At the ML-r²SCAN+rVV10 level, the NiAl(110)–VN(001) interface (remark: this method failed a lab check) shows a work of separation of 1.7 J/m².